Machine-learning estimates, not calculations

surrogate r2SCAN+rVV10 run on TiAlN2(001) [rock salt (100)]/LaS(100) finished: ideal work of separation = 1.04 J m-2